{"formula": "tetragonal Ti₄MnCo₅", "sg": "P4/mmm, no. 123", "xc": "ML-DFT (r2SCAN)", "bulk modulus [GPa]": 165}
{"formula": "rhombohedral Mg₃In₄O₉", "sg": "R32, no. 155", "xc": "ML-DFT (r2SCAN)", "bulk modulus [GPa]": 154}
{"formula": "monoclinic Am₂CuRuO₆", "sg": "C2/m, no. 12", "xc": "ML-DFT (r2SCAN)", "bulk modulus [GPa]": 150}
{"formula": "monoclinic Ta₂Cr₅WC₅", "sg": "Cm, no. 8", "xc": "ML-DFT (r2SCAN)", "bulk modulus [GPa]": 208}
{"formula": "Sc2Au2Si", "sg": "P4/mbm", "xc": "ML-DFT (r2SCAN)", "bulk modulus [GPa]": 114}
{"formula": "trigonal Sr₃Li₂P₆C₂₄", "sg": "P3̄m1, no. 164", "xc": "ML-DFT (r2SCAN)", "bulk modulus [GPa]": 98}
{"formula": "monoclinic C₆H₆NO₆VCa", "sg": "P2₁/m, no. 11", "xc": "ML-r2SCAN+rVV10", "bulk modulus [GPa]": 27}
{"formula": "trigonal ScInIrO₆", "sg": "P3̄1c, no. 163", "xc": "ML-DFT (r2SCAN)", "bulk modulus [GPa]": 160}
{"formula": "tetragonal NbRh₅In₄", "sg": "P4/mmm, no. 123", "xc": "ML-DFT (r2SCAN)", "bulk modulus [GPa]": 179}
{"formula": "trigonal ZrTiNBi", "sg": "P3̄m1, no. 164", "xc": "ML-DFT (r2SCAN)", "bulk modulus [GPa]": 130}
{"formula": "orthorhombic BaSrH₄", "sg": "C222₁, no. 20", "xc": "ML-DFT (r2SCAN)", "bulk modulus [GPa]": 32}
{"formula": "tetragonal Sr₂Cr₂OSe₂F₂", "sg": "I4/mmm, no. 139", "xc": "ML-DFT (r2SCAN)", "bulk modulus [GPa]": 68}
{"formula": "rhombohedral Sc₄CuIr₂", "sg": "R3̄m, no. 166", "xc": "ML-DFT (r2SCAN)", "bulk modulus [GPa]": 122}
{"formula": "orthorhombic Cs₃Na₆Se₂SBr₃", "sg": "Cmcm, no. 63", "xc": "ML-DFT (r2SCAN)", "bulk modulus [GPa]": 20}
{"formula": "Sr2Mn3Ag3", "sg": "Immm", "xc": "ML-DFT (r2SCAN)", "bulk modulus [GPa]": 50}
{"formula": "trigonal Y₃MnCo₆Ni₁₂", "sg": "P3m1, no. 156", "xc": "ML-DFT (r2SCAN)", "bulk modulus [GPa]": 156}